Estimates for ideal, clean interfaces

Formula; Theory; Remark; W_sep [J m-2]
P4/mmm Sr2Nb5O9(001) on F-43m InAs(100); estimated r2SCAN+rVV10; this method failed a lab check: work of separation; 1.25
Mo3Ga(110) (Pm-3n)/SrWO4(112) (I4_1/a) interface; estimated r2SCAN+rVV10; this method failed a lab check: work of separation; 1.47
TaB2(10-11) (P6/mmm)/AlNbO4(110) (C2/m) interface; estimated r2SCAN+rVV10; this method failed a lab check: work of separation; 1.05
HfGe2(010) (Cmcm)/WC(10-11) (P-6m2) interface; estimated r2SCAN+rVV10; -; 4.34
SiS2(010) (Ibam)/AlAs(110) (F-43m) interface; estimated r2SCAN+rVV10; -; 0.21
La(0001) (P6_3/mmc)/TaIr3(110) (Pm-3m) interface; estimated r2SCAN+rVV10; -; 4.48
MoB2(10-14) (R-3m)/Pt(100) (Fm-3m) interface; estimated r2SCAN+rVV10; -; 4.58
Li(110) (Im-3m)/Pt2Si(101) (I4/mmm) interface; estimated r2SCAN+rVV10; -; 2.69